A machine-learned model estimated all of the following values to approximate the stated functional; they are not calculations or measurements. Some random noise has been added.

The estimated r2SCAN+rVV10 number for the relaxed work of separation (impurity left on the energetically preferred surface) of the Tl(0001)/Al-terminated AlB₂(0001) (aluminium diboride structure) junction incorporating a sheet density of 1.1e15 manganese atoms per cm² (remark: this method has passed no lab check, and failed one on pairs that react) is about 2.1 J m⁻².
Estimated r²SCAN puts the impurity-modified work of separation for Ag(111) deposited over carbon at a coverage of 3/4 ML on MoB(112) (α-MoB structure) (remark: not checked against measurements) at 0.9 J m⁻².
Entry for Au(111) in contact with SrF₂(111) (fluorite structure) across an interface containing 7.0 nitrogen atoms per square nanometre (remark: this method failed a lab check: a work of adhesion's change between two substrates): estimated r2SCAN+rVV10 relaxed separation work = 0.3 J m⁻².
Estimated r2SCAN+rVV10 | Rh(111) deposited over 0.55 ML of sulfur on Ni₂B(101) (CuAl2 structure) (remark: this method has passed no lab check, and failed one on pairs that react) | separation energy per unit area (after relaxation, impurity kept on the side that minimizes the energy) | about 1.89 J m⁻²
The value we adopt for the estimated r²SCAN work of separation of the Pd(111)/BaO(001) (rock salt structure) interface with 1/2 ML of boron (remark: not checked against measurements) is 2.8 J m⁻².
System: an overlayer of NiAl(110) on Ta₂C(01-12) (anti-CdI2 structure) with a sheet density of 1.0e15 boron atoms per cm² at the buried interface (remark: this method has passed no lab check, and failed one on pairs that react); functional: estimated r2SCAN+rVV10; relaxed interfacial work of separation: 3.9 J m⁻².
When the In(101)-on-N-terminated TaN(0001) (tungsten carbide structure) interface carrying an amount of sulfur equivalent to 0.57 ML (remark: this method has passed no lab check, and failed one on pairs that react) is treated with estimated r2SCAN+rVV10, the work of separation (relaxed, with the impurity staying on whichever surface gives the lower energy) is 0.94 J m⁻².
Note that the estimated r²SCAN separation energy per unit area (after relaxation, impurity kept on the side that minimizes the energy) for the Cu(111)/HfO₂(-111) (baddeleyite structure) junction incorporating 9.2 atoms of fluorine per square nanometre (remark: not checked against measurements) is 1.14 J m⁻².
According to estimated r2SCAN+rVV10, the relaxed adhesion energy (work per area to split the interface, minimized over which surface keeps the impurity) for CuAu(101) on TaN(110) (rock salt structure) with phosphorus at a coverage of 0.92 ML trapped beneath the film (remark: this method has passed no lab check, and failed one on pairs that react) equals 1.5 J m⁻².
The estimated r2SCAN+rVV10 work of separation (relaxed, with the impurity staying on whichever surface gives the lower energy) for a layer of W(110) on a substrate of WC-terminated W₂C(110) (ζ-Fe2N structure) with an amount of nitrogen equivalent to 0.18 ML sandwiched between them (remark: this method has passed no lab check, and failed one on pairs that react) is 4.59 J m⁻².
Estimated r2SCAN+rVV10 puts the relaxed film-substrate work of separation for HfO₂(101) (tetragonal zirconia structure) covered first with 11.1 atoms/nm² of magnesium and then with TiN(001) (remark: this method failed a lab check: a work of adhesion's change between two substrates) at 0.8 J m⁻².
Estimated relaxed work of separation (cost per unit area of detaching the film, with the impurity on the more favourable face) for the Pt(111)-on-InTaO₄(-111) (wolframite structure) interface carrying 11.2 atoms of phosphorus per square nanometre (remark: not checked against measurements) (estimated r²SCAN): 0.2 J m⁻².
For the Mo(110)-on-NbC(001) (rock salt structure) interface carrying 1.0e15 atoms/cm² of boron (remark: not checked against measurements), we find the estimated r²SCAN work of separation (relaxed separated slabs minus the joined interface, per unit area, with the impurity on its preferred side) to be about 3.36 J m⁻².
Within estimated r²SCAN, the work of separation (relaxed, with the impurity staying on whichever surface gives the lower energy) for a film of Ir(111) on OsB₂(210) (ruthenium diboride structure) with a sheet density of 8.8e14 fluorine atoms per cm² at the interface (remark: not checked against measurements) comes to about 0.71 J m⁻².
In the estimated r2SCAN+rVV10 description of ZrO₂(101) (tetragonal zirconia structure) covered first with 1/4 ML of boron and then with Ir(111) (remark: this method failed a lab check: a work of adhesion's change between two substrates), the work of separation is 2.21 J m⁻².
Going by estimated r2SCAN+rVV10, the relaxed interfacial work of separation for a film of Pt(111) on ZrO₂(001) (baddeleyite structure) with an amount of sulfur equivalent to 0.40 ML at the interface (remark: this method failed a lab check: a work of adhesion's change between two substrates) should be 0.5 J m⁻².
The estimated r2SCAN+rVV10 value of the relaxed separation energy per unit area for Zn(0001) deposited over chlorine at a dose of 7.1e14 cm^-2 on Ti-terminated Ti₂AlC(0001) (211 MAX structure) (remark: this method has passed no lab check, and failed one on pairs that react) is 0.3 J m⁻².
